Approximate values: calculated results with some random noise added.

Evaluating the segregation energy E$_{seg}$ from the GaAs interior for Sn in place of Ga or In at the interface of In0.5Ga0.5P on GaAs(001) (0.78×10¹⁴ per cm²) with approximate r2SCAN gives -0.06 eV.
System: tin replacing germanium or silicon at the interface between the Ge layer and the Si$_{0.25}$Ge$_{0.75}$(001) substrate (0.79×10¹⁴ per cm²) (remark: the alloy is an ordered stand-in); functional: approximate r2SCAN; interfacial segregation energy (Ge bulk reference): about 0.02 eV.
The approximate HSE06 data give the (7-/5-) transition level below the conduction band for the Y$_\text{Zr}$-W$_\text{Hf}$ associate in monoclinic ordered Hf$_{0.5}$Zr$_{0.5}$O$_2$ (Pc, No. 7, an ordered alloy) (remark: some electrons of W_Hf–Y_Zr(-5) may be the host's own; some electrons of W_Hf–Y_Zr(-7) may be the host's own; W_Hf–Y_Zr(-7) may not be converged) as about 0.45 eV.
With approximate HSE06, the pair binding energy for neutral defects (energy released on pairing) for the O$_\text{As}$-Mg$_\text{Ga}$ associate in zincblende GaAs is about 2.43 eV.
If you need the highest solute-jump saddle-point energy E$_{sp}$ for the gallium–vacancy pair moving on the zinc sublattice in wurtzite ZnO (P6$_3$mc, No. 186, charge state -1), approximate HSE06 gives 1.3 eV.
For the shift in band alignment of Si$_{0.75}$Ge$_{0.25}$ with respect to silicon of a substitutional Pb impurity (Ge or Si site) at the Si$_{0.75}$Ge$_{0.25}$-on-Si(110) interface (1.19×10¹⁴ per cm²) (remark: the alloy is an ordered stand-in), approximate r2SCAN yields about 0.00 eV.
Using approximate r2SCAN, we find that the segregation energy E$_{seg}$ from the Si$_{0.5}$Ge$_{0.5}$ interior for F as an interstitial at the interface of Si0.5Ge0.5 on Si(110) (0.6×10¹⁴ per cm²) (remark: the alloy is an ordered stand-in) is 0.11 eV.
Checked the approximate HSE06 (1+/2+) double donor level above the valence band for a vacancy of La next to interstitial H in rhombohedral LaAlO3 (R-3c) (remark: the host may rearrange around v_La–H_i(+2); a lower state of v_La–H_i(+2) may be missing; the host may rearrange around v_La–H_i(+1)) and got 0.87 eV.
